Crystal	Space group	Functional	Static dielectric constant κ
triclinic Pr2SiO4(CN2)	#2	ML-r2SCANh	12
SrHfSi2O7	P63/mmc	ML-r2SCANh	10